# A fitted model's guesses (not simulated directly)

compound	space group	case	method	remark	result
YPt2/β-Ga2O3(100)	-	-	ML-r²SCAN	-	interface energy -1.6 J/m²
Cd10Mg5Te6S9	R-3m	-	ML-r²SCAN	-	electronic permittivity 6.7
BaLaAlO4 (barium lanthanum aluminum oxide)	P212121	(011) face	ML-r²SCAN	-	ionization energy 4.5 eV
Ag3Cu4Cr3TiSe12	R-3m	-	ML-r²SCAN	without LO-TO splitting	top optical phonon 276 cm-1
ordered AgSn0.5Ge0.5S2(011) surface	Ama2	from the bulk band edges	ML-r²SCAN+rVV10	-	ionization energy 5.5 eV
K9Ca6Hg9F31	Cm	-	ML-r²SCAN	-	mean electron mass 1.4 m_e
Y2Ni3Si2 (yttrium nickel silicide)	C2/m	(510) face	ML-r²SCAN	-	surface energy 1.5 J/m2
ZrGa/CdSe(0001)	-	-	ML-r²SCAN	-	interface energy -0.6 J/m²
intermetallic Er2Sn3Pb3	P3m1	-	ML-r²SCAN	-	plasma frequency 3.1 eV
non-crystalline TiYOx (Ti:Y = 80:20)	-	-	ML-r²SCAN+rVV10	a learned potential made the glass	density 4.2 g/cm³
AgCaSeF	P4/nmm	-	ML-HSE06	-	estimated band gap 2.0 eV
intermetallic Pd6Au3Ca	P21/m	-	ML-r²SCAN	-	estimated band gap 0.0 eV
ordered Mg0.4Cd0.6Se	I-4m2	Tb_Cd center	ML-HSE06	further charges may be stable; 4f levels left out	transition level above valence band (+1/0) 2.2 eV
Pt3O7As	R3m	-	ML-HSE06	-	estimated band gap 0.0 eV
ordered Hf0.5Ti0.5NiH3	P-43m	-	ML-r²SCAN	-	energy of formation -0.3 eV/atom
intermetallic Zr2PtPdBi2	Pmna	-	ML-r²SCAN	without LO-TO splitting	top optical phonon 192 cm-1
Ag2ZnI4 (silver zinc iodide)	I-4	-	ML-r²SCAN+rVV10	without LO-TO splitting	top optical phonon 166 cm-1
Rb2Li2HfO4 (rubidium lithium hafnium oxide)	C2/m	temperature: 300	ML-r²SCAN	-	mean lattice thermal conductivity with one isotope of each element at 300 K by the Boltzmann equation in r2SCAN 2.2 W/(m K)
ScTaO4	P2/c	(001) surface, from the bulk band edges	ML-r²SCAN	-	ionization energy 7.5 eV
non-crystalline Si0.42Ge0.24Al0.2Ca0.14Ox	-	-	ML-r²SCAN+rVV10	a learned potential made the glass	density 3.0 g/cm³
FNb4(111) surface	Fmmm	-	ML-r²SCAN	-	surface energy 1.9 J/m2
HfCr2InB8	Fmmm	-	ML-r²SCAN	-	plasma energy in r2SCAN 2.4 eV
MoO3 (molybdenum oxide)	R-3c	(10-11) face, from the bulk band edges	ML-HSE06	-	ionization energy 9.4 eV
Sr2Ag6AlIn	C2/m	-	ML-r²SCAN	-	plasma frequency 3.7 eV
Ti3S4F	P1	V_S^× center, S-rich	ML-r²SCAN+rVV10	-	defect formation energy 3.7 eV
Li13As4N10Cl3	Fm-3m	-	ML-HSE06	-	electronic permittivity 3.6
non-crystalline silicon magnesium scandium oxynitride (Si0.66Mg0.2Sc0.14O1.39N0.226)	-	-	ML-r²SCAN	a learned potential made the glass	formation energy -2.7 eV/atom
ThGe(100) (Fm-3m)/InSe(0001) (P63/mmc)	-	-	ML-r²SCAN+rVV10	this method failed a lab check	work of separation 0.5 J/m²
intermetallic RbMg4SnBi2(100) surface	Pbcm	-	ML-r²SCAN	-	surface energy 0.4 J/m2
non-crystalline Te0.61Ta0.39Ox	-	-	ML-r²SCAN+rVV10	a learned potential made the glass	density 6.3 g/cm³
MoN/AlGaN2(000-1)	-	-	ML-r²SCAN with HSE06 band edges	this method failed a lab check	electron barrier 2.5 eV
intermetallic Ca21MgAl2	I4/m	-	ML-PBEsol	-	energy of formation 0.0 eV/atom